Estimates from a network trained on simulations (not first-principles results):

ML-r2SCAN meta-GGA gives non-crystalline Ge0.7Al0.13Mg0.09Sc0.08O1.247N0.372 (remark: a learned potential made the glass) an energy of formation of -1.99 eV/atom.
ML-r2SCAN meta-GGA predicts that non-crystalline Ge0.54Ta0.39Ti0.07O1.624N0.381 (remark: a learned potential made the glass) has an energy of formation of -2.15 eV/atom.
ML-r2SCAN meta-GGA predicts that amorphous Si74Ti14Sr12 oxynitride with 29% N (remark: a learned potential made the glass) has an energy of formation of -2.40 eV/atom.
ML-r2SCAN meta-GGA gives amorphous As75Ti20Sc5 oxynitride with 10% N (remark: a learned potential made the glass) an energy of formation of -2.01 eV/atom.
ML-r2SCAN meta-GGA predicts that non-crystalline 33.1Al2O3–56.1SiO2–6.5La2O3–4.3Sc2O3 (mol%) (remark: a learned potential made the glass) has an energy of formation of -3.13 eV/atom.
ML-r2SCAN meta-GGA predicts that non-crystalline Si0.67Al0.22Sc0.11O1.245N0.393 (remark: a learned potential made the glass) has an energy of formation of -2.52 eV/atom.
ML-r2SCAN+D3 gives amorphous Sb31S69 (remark: a learned potential made the glass) an energy of formation of -0.12 eV/atom.
ML-r2SCAN meta-GGA predicts that non-crystalline 89.5SiO2–10.5Al2O3 (mol%) (remark: a learned potential made the glass) has an energy of formation of -2.93 eV/atom.
ML-r2SCAN+D3 gives non-crystalline Ge23Al7Se70 (remark: a learned potential made the glass) an energy of formation of -0.24 eV/atom.
ML-r2SCAN+D3 gives amorphous As51S49 (remark: a learned potential made the glass) an energy of formation of -0.03 eV/atom.
ML-r2SCAN meta-GGA predicts that non-crystalline Si0.81Ti0.19O1.106N0.596 (remark: a learned potential made the glass) has an energy of formation of -2.20 eV/atom.
ML-r2SCAN meta-GGA gives non-crystalline 88.3SiO2–11.7La2O3 (mol%) (remark: a learned potential made the glass) an energy of formation of -3.09 eV/atom.
ML-r2SCAN meta-GGA gives non-crystalline 71SiO2–27.1Ta2O5–1.9Sc2O3 (mol%) (remark: a learned potential made the glass) an energy of formation of -2.95 eV/atom.
ML-r2SCAN meta-GGA predicts that amorphous As51Mg31Ta18 oxide (remark: a learned potential made the glass) has an energy of formation of -2.44 eV/atom.
ML-r2SCAN+D3 gives non-crystalline Ge22Sb25Si7Te35S11 (remark: a learned potential made the glass) an energy of formation of -0.01 eV/atom.
ML-r2SCAN+D3 gives non-crystalline Ge20Si23Te18S39 (remark: a learned potential made the glass) an energy of formation of -0.29 eV/atom.
ML-r2SCAN meta-GGA gives amorphous Se96Ti4 oxynitride with 33% N (remark: a learned potential made the glass) an energy of formation of -1.08 eV/atom.
ML-r2SCAN+D3 predicts that non-crystalline As22Ga6Te60Se12 (remark: a learned potential made the glass) has an energy of formation of 0.03 eV/atom.
ML-r2SCAN meta-GGA gives non-crystalline 29.6Ta2O5–43.7SiO2–11.3La2O3–15.5TiO2 (mol%) (remark: a learned potential made the glass) an energy of formation of -3.08 eV/atom.
ML-r2SCAN meta-GGA gives amorphous Al74Ta20Si6 oxide (remark: a learned potential made the glass) an energy of formation of -3.07 eV/atom.
ML-r2SCAN meta-GGA predicts that non-crystalline 88SiO2–8.7Y2O3–3.3SrO (mol%) (remark: a learned potential made the glass) has an energy of formation of -3.06 eV/atom.
ML-r2SCAN meta-GGA predicts that non-crystalline 71.1SiO2–20.5Sc2O3–8.4MgO (mol%) (remark: a learned potential made the glass) has an energy of formation of -3.15 eV/atom.
ML-r2SCAN meta-GGA predicts that amorphous Al44Si40La16 oxynitride with 35% N (remark: a learned potential made the glass) has an energy of formation of -2.45 eV/atom.
ML-r2SCAN meta-GGA predicts that amorphous Si59Ta22Tb19 oxide (remark: a learned potential made the glass) has an energy of formation of -3.03 eV/atom.